All values below are estimates from a machine-learned model of what the named method would give, not calculations or measurements. Some random noise has been added.

If you need the neutral binding energy (referenced to the two isolated neutral defects, positive if pairing is favoured) for Ca substituting for Ge with Cl on the O sublattice as its nearest neighbour in rutile GeO2, surrogate HSE06 gives 4.02 eV.
Density functional theory with surrogate HSE06 puts the pair binding energy (energy of the isolated neutral defects minus that of the neutral pair) for the nearest-neighbour pair of a single vanadium atom replacing W and C at an interstitial site in bulk 2H-WSe2 at about 0.9 eV.
Based on surrogate HSE06, the binding energy for the nearest-neighbour pair of substitutional In on the La site and substitutional Fe on the La site in La2O3 (P-3m1) (remark: all defects neutral) is estimated at about 0.29 eV.
For a complex of the O interstitial and Ta occupying one In site at nearest-neighbour separation in In2O3 (Ia-3), the surrogate HSE06 defect-pair binding energy (all species neutral, positive for attraction) is 2.90 eV.
For the binding energy (separated minus paired, all defects neutral) of α-Al2O3 with the O vacancy sitting right next to Sc on the Al sublattice, surrogate HSE06 yields about 0.20 eV.
In the surrogate HSE06 description of B substituting for La and In occupying one La site on neighbouring sites in La2O3 (P-3m1), the binding energy (energy released when two neutral defects form a neutral pair) is 0.7 eV.
Within the surrogate HSE06 approximation, the pair binding energy (neutral charge states, negative if unbound) for TiO2 (I41/amd) containing a vacant Ti site and interstitial Co as nearest neighbours takes the value about 6.8 eV.
The neutral-pair binding energy obtained with surrogate HSE06 for one C atom in place of a host O atom directly beside Ta at an interstitial site in Sc2O3 is 6.1 eV.
For the first-neighbour pair formed by an extra Pt atom between lattice sites and Au at an interstitial site in wurtzite BeO, the binding energy (energy released when two neutral defects form a neutral pair) expected from surrogate HSE06 is about 4.6 eV.
What does surrogate HSE06 give for the pairwise binding energy of a single Zn atom replacing Te immediately neighbouring an extra Cr atom on the monolayer in monolayer MoTe2 (remark: all defects neutral)? about 0.6 eV.
In this work, the binding energy for one Ru atom in an interstitial position in the first coordination shell of a single Ru interstitial in orthorhombic Si2N2O (remark: all defects neutral) at the surrogate HSE06 level is about 2.6 eV.
The surrogate HSE06 defect binding energy (pair and separate parts all uncharged, positive means bound) for one Y atom in place of a host Al atom adjacent to one Sb atom in place of a host O atom in rhombohedral LaAlO3 is about -0.9 eV.
Using surrogate HSE06, we find that the pair binding energy (neutral charge states, negative if unbound) for the first-neighbour pair formed by W at an interstitial site and the Ag interstitial in diamond is about 4.7 eV.
Our surrogate HSE06 estimate of the pairing energy (isolated neutral defects minus neutral pair, positive if bound) for the nearest-neighbour pair of a single P vacancy and Cu substituting for In in InP is about 1.37 eV.
The surrogate HSE06 data give the neutral complex binding energy for interstitial Pt and the H_i defect side by side in ZnO as about 1.8 eV.
For the C_i defect next to interstitial Cr in AlAs (remark: all defects neutral), the defect-defect binding energy at the surrogate HSE06 level of theory is 3.3 eV.
The surrogate HSE06 value of the neutral binding energy (referenced to the two isolated neutral defects, positive if pairing is favoured) for substitutional Te on the Se site immediately neighbouring Cl at an interstitial site in bulk 2H-WSe2 is 0.4 eV.
Our surrogate HSE06 estimate of the pairwise binding energy for tetragonal SrTiO3 with the H_i defect sitting right next to Si occupying one O site (remark: all defects neutral) is 1.9 eV.
